ML estimates for known or invented materials (not simulated directly):

ML-r²SCAN run on CdV2S4 [I4122] finished: clamped-ion dielectric permittivity ε(∞) = 9.7
ML-r²SCAN+U+rVV10 run on MnTe2H3PO6·2H2O [P21/c], (100) surface finished: specific surface energy = 0.28 J/m^2
ML-r²SCAN with HSE06 band edges run on Ti2Pd on Si(001) (remark: this method failed a lab check) finished: n-type Schottky barrier = 0.31 eV
ML-PBEsol + SOC run on tetragonal Ge1 Ir1 Mg1 [I4_1md] finished: bulk resistivity at room temperature = 44.6 μΩ·cm
an ML model of the study of a defect (r²SCAN, against HSE06's band edges) run on orthorhombic Ag1 B1 Hg2 S4 [Pmn2_1], nickel atom occupying a boron lattice site (NiB) (remark: further charges may be stable) finished: defect formation energy (DFE) with EF at the center of the band gap, under defect-favoring growth conditions = 0.96 eV
ML-DD-RSH-CAM run on cubic Ge3 N4 [Fd-3m], aluminum atom occupying a germanium lattice site (AlGe) (remark: further charges may be stable) finished: (0/−) charge transition level above the VBM = 0.42 eV
ML-r²SCAN+D3 run on a-As7Ge49S6Se38 (remark: a learned potential made the glass) finished: predicted bandgap energy with band tails omitted = 1.41 eV
ML-r²SCAN run on tetragonal Au3 Ca1 Si1 [P4/nmm] finished: formation energy = -0.53 eV per atom
ML-r²SCAN+rVV10 run on PbClF(001)/La2O2Te(103) (remark: this method failed a lab check) finished: ideal work of separation (W_sep) = 0.64 J/m^2
ML-r²SCAN+rVV10 with HSE06 band edges run on ML ZrSe2 in contact with Ta(110) (remark: this method failed a lab check) finished: n-type Schottky barrier = 0.41 eV
ML-r²SCAN+rVV10 run on KBN2H6 [P21] finished: K0 = 15.8 GPa
ML-r²SCAN run on triclinic Ga1 O5 Ti2 [P-1], (1-10)-oriented surface, from the bulk band edges finished: ionization potential = 4.63 eV